orthorhombic Ti3Pd2Au3 (Immm, #71) / ML-DFT-r2SCAN / CIELAB lightness L* 76.2